Machine-learning estimates, not calculations

We ran ML-predicted r²SCAN+rVV10 on Pm-3m ScPd3(110) on P63/mmc Tb(10-10) and found that its work of separation (WoS) is 3.68 J/m^2. We ran ML-predicted r²SCAN+rVV10 on a monoclinic InTaO4(010)/monoclinic Ta2O5(111) junction and found that its work of separation (WoS) is 1.84 J/m^2. When a cubic Na2S(110)/cubic GaP(110) junction is calculated with ML-predicted r²SCAN+rVV10, the work of separation (WoS) is 0.6 J/m^2. When an A15 Nb3Au(110)/tetragonal BaMoO4(101) junction is calculated with ML-predicted r²SCAN+rVV10 (remark: this method failed a lab check: work of separation), the work of separation (WoS) is 1.37 J/m^2.